Output of a DFT surrogate for materials that may not exist (not calculations):

ML-r2SCAN run on Nb2W3V4(10-10) slab in P-3m1 finished: work function φ = 3.9 eV
ML-r2SCAN run on BaSrSiO4 in P3 finished: estimated energy gap = 5.2 eV
ML-r2SCAN run on Cs2Zr3OF12 in R-3m finished: conduction-band effective mass = 17 m0
ML-r2SCAN run on Pd, As as a dilute alloying solute finished: enthalpy of solution from the pure element = -1.0 eV
ML-r2SCAN+rVV10 run on amorphous germanium-silicon-tellurium (29 at.% Ge, 12 at.% Si and 59 at.% Te) (remark: a learned potential made the glass) finished: per-atom formation energy = 0.1 eV/atom
ML-r2SCAN run on CaMgHf2O6 in C2/c finished: high-frequency relative permittivity = 3.5
ML-r2SCAN with HSE06 band edges run on CoSi on AlGaN2(0001) (remark: this method failed a lab check) finished: n-type SBH = 1.7 eV
ML-r2SCAN+rVV10 run on film of Pmn2_1 Ag3PS4(010) on P-3m1 La2O3(0001) (remark: this method failed a lab check) finished: interfacial work of separation = 0.6 J/m^2
ML-r2SCAN+rVV10 run on a-In-Hf-Ta-O (cation ratio In:Hf:Ta = 58:36:6) (remark: a learned potential made the glass) finished: per-atom formation energy = -2.6 eV/atom
ML-HSE06 run on In2GeS in I-42d finished: E_form = -0.3 eV/atom
ML-r2SCAN run on HoLu7Ta4S24 in P-31m (remark: 4f levels left out) finished: estimated energy gap = 0.7 eV
ML-r2SCAN run on Tm on AlP(110) finished: interfacial energy = -1.9 J/m^2